| Formula | Space group | Method | Bulk modulus [GPa] |
|---|---|---|---|
| Ta3N2H | R3m | ML-r²SCAN | 311 |
| VNb2O4 | P1, #1 | ML-r2SCAN+U+rVV10 | 170 |
| MgCr4As4O16 | P-1, #2 | ML-r2SCAN+U | 122 |
| MgRb3H5 | I4/mcm, #140 | ML-r2SCAN+rVV10 | 15.9 |
| Nb8Al4Ni2MoRh25 | R3m | ML-r²SCAN | 249 |
| ordered SnTe0.25S0.75 | P-1, #2 | ML-r2SCAN+D4 | 24.9 |
| NbTaTiO4N2 | P-1, #2 | ML-r2SCAN+U | 236 |
| Al2Ga5V5 | C2/m, #12 | ML-r²SCAN | 115 |
| GaIrTa | P-62m, #189 | ML-r²SCAN | 244 |
| Sr2SiIrO6 | Pnma, #62 | ML-r²SCAN | 124 |
| Al4Sc2O9 | P-3c1, #165 | ML-r2SCAN+rVV10 | 229 |
| CdTlAs | Pnma | ML-r²SCAN | 39.3 |